Approximate values from a learned model (not calculations).

Lu2Ir21B6 (P4/mbm) by ML-r²SCAN → plasma frequency 3.35 eV
TiW2B4 (Immm) by ML-r²SCAN → plasma frequency 5.69 eV